Learned estimates of DFT results for materials that may not exist (not simulated directly).

We ran ML-r²SCAN+rVV10 with HSE06 band edges on Ba2Nb5O9(001) (P4/mmm)/Cu2MgSiSe4(110) (Pmn21), fit 3 (remark: this method failed a lab check) and found that its n-type Schottky barrier is 0.41 eV.
We ran ML-r²SCAN+rVV10 with HSE06 band edges on F replacing Te in BiSbTe3 (P2/m) (at the chemical potential limit most favorable to the defect) (remark: further charges may be stable) and found that its formation energy with the Fermi level at midgap is 1.09 eV.
We ran ML-r2SCAN on non-crystalline Ge0.66Al0.34O1.83 (remark: a learned potential made the glass) and found that its estimated electronic band gap taking tail states into account is 3.63 eV.
When 1L WS2 contacted by TiN(110) is calculated with ML-r²SCAN+rVV10 with HSE06 band edges (remark: this method failed a lab check), the n-type Schottky barrier is 0.32 eV.
We ran ML-r²SCAN with HSE06 band edges on a BaSi6/α-Ga2O3(0001) Schottky junction (remark: this method failed a lab check) and found that its n-type Schottky barrier is 0.04 eV.
When Zr3Cd4Hg2Se11 (Cc) is calculated with ML-r²SCAN+rVV10, the compression modulus is 45.2 GPa.
We ran ML-r2SCAN on amorphous SiO2/HfO2 with an oxide layer of Sc, at 10.9×10¹⁴ cations/cm² (remark: a learned potential made the glass; this method failed a lab check; the HfO2 is largely crystalline) and found that its Vt shift is -0.118 V.
When monolayer GaSe on Td-MoTe2 is calculated with ML-r²SCAN+rVV10, the ideal work of separation (unrelaxed) is 0.23 J m⁻².